amorphous Ge$_{28}$As$_{16}$Se$_{37}$S$_{19}$ | ML-r2SCAN+rVV10 (remark: a learned potential made the glass) | Young modulus: 20.0 GPa
Br2 Cl2 Cs2 Mg1 (I4/mmm) | ML-r2SCAN | rigidity modulus: 8.4 GPa
CuO$_2$ (copper peroxide) (Pnnm) | ML-r2SCAN (remark: without LO-TO splitting) | highest Γ-point phonon frequency: 857 1/cm
Fe2AlC (P63/mmc) | ML-PBEsol | rigidity modulus: 102 GPa